Rough figures, taken from calculations and perturbed at random

hexagonal La2O3, K interstitial, q = +1; approximate HSE06; long-range migration barrier (within the (0 0 1) plane): 1.18 eV
bixbyite Sc2O3, N(i), q = -3; approximate r2SCAN (remark: In r2SCAN a form with the displaced host atom further from the guest, or the host further rearranged, lies up to 0.3 eV below the lowest compact form); activation energy for migration (in all three dimensions): 1.68 eV
YOF (space group R-3m), arsenic migration by the interstitial mechanism, rhombohedral, charge -1; approximate r2SCAN (remark: The lowest form's or the saddle's largest moves, in the smaller cell and then in HSE06, add up to over 0.8 Å, so HSE06's value is less sure); rate-limiting migration barrier (in all three dimensions): 1.22 eV
ZrO2 (space group P21/c), Ta migration by the vacancy mechanism, monoclinic, on Zr's site, paired with a vacancy of Zr, charge -3; approximate r2SCAN; energy barrier for diffusion (excluding formation) (along [0 0 1]): 3.35 eV
wurtzite ZnO, Mo atom at an interstitial site, q = +4, unpaired electrons: 2; approximate r2SCAN (remark: In r2SCAN a form with the displaced host atom further from the guest, or the host further rearranged, lies up to 0.8 eV below the lowest compact form); kinetic barrier to long-range diffusion (within the (0 0 1) plane): 1.04 eV
HfO2 (space group Pca21), S(i) with charge +2, polar orthorhombic; approximate r2SCAN; hopping barrier for long-range diffusion (along [0 0 1]): 1.32 eV
Y3Al5O12 (space group Ia-3d), Sn migration by the interstitial mechanism, garnet, charge +2; approximate HSE06; migration barrier (in all three dimensions): 0.81 eV
SnO (space group P4/nmm), Sb interstitial carrying total charge +1, tetragonal; approximate r2SCAN; migration barrier (within the (0 0 1) plane): 0.91 eV
diamond, Ag interstitial carrying total charge 0, unpaired electrons: 3; approximate r2SCAN (remark: If the spin changes on the way, to 1 unpaired electrons, the barrier in r2SCAN could be as low as 4.51 eV; If the spin changes on the way, to 1 unpaired electrons, the barrier in HSE06 could be as low as 4.36 eV); long-range migration barrier (in all three dimensions): 6.14 eV
SrTiO3 (space group I4/mcm), +3 state of interstitial As, tetragonal; approximate HSE06 (remark: At the highest saddle the closed shell isn't the lowest electronic state); migration barrier (in all three dimensions): 2.32 eV
In2O3 (space group Ia-3), interstitially diffusing Hf in charge state +4, bixbyite; approximate r2SCAN (remark: In r2SCAN a form with the displaced host atom further from the guest, or the host further rearranged, lies up to 0.9 eV below the lowest compact form); energy barrier for diffusion (excluding formation) (in all three dimensions): 1.36 eV
HfZrO4 (space group Pc), He_i [0], ordered ferroelectric; approximate r2SCAN; migration barrier (within the (0 1 0) plane): 1.6 eV